At the ML-r2SCAN+rVV10 with HSE06 band edges level, P4/nmm BaHfN2(001) on Pm-3m RbCaF3(110) shows a valence offset (film less substrate) of 6.52 eV.

According to ML-r²SCAN, Mo₄CP₂ (Pbam) has an estimated band gap of 0.00 eV.

At the ML-r2SCAN+rVV10 level, Rh2SeSBr2 (P4/n) shows a hole mass of 1.80 m_e.

At the ML-r2SCAN+U and HSE06 level, CaNiCrO(PO4)2 (Pnma) shows an electronic permittivity of 3.31.

According to ML-HSE06, Zr₂₁N (P1̄) has an estimated band gap of 0.00 eV.

According to ML-r²SCAN, ZnY₂BaO₅ (Pnma) has a shear modulus of 69 GPa.

At the ML-r2SCAN+rVV10 with HSE06 band edges level, Sb(0001)/LaAlO₃(101̄0) (rhombohedral perovskite structure) shows an electron barrier of 2.23 eV.

According to ML-r²SCAN, Sr3LaMg4NbGa8W3 (Cm) has a plasma frequency of 2.29 eV.

According to ML-r²SCAN, SrIn2SnO6 (R-3) has an estimated band gap of 2.95 eV.

According to ML-HSE06, ordered In₀.₇₅Al₀.₂₅P₀.₅As₀.₅ (C2) has an estimated band gap of 1.41 eV.

According to ML-r2SCAN0, ordered Cd₀.₈Zn₀.₂O (P1̄) has a static permittivity of 17.0.

At the ML-HSE06 level, Cs3Ca2CdH9 (P-3m1) shows an estimated band gap of 3.74 eV.

According to ML-r²SCAN, largely disordered LaNb on amorphous HfSiO4 with 7 O/nm² between them (remark: a learned potential made the glass; this method failed a lab check) has an effective work function of 3.53 eV.

At the ML-r²SCAN level, amorphous Y₀.₃₉Si₀.₃₂Ta₀.₂₉O₁.₁₉N₀.₅₁ (remark: a learned potential made the glass) shows a formation energy of -2.65 eV/atom.

According to ML-r2SCAN+rVV10, amorphous As13Hf14Se73 (remark: a learned potential made the glass) has a Young's modulus of 20.1 GPa.

At the ML-r²SCAN level, the (100) surface of Bi₈N₇F (Fm3̄m) shows a surface energy of 0.18 J/m².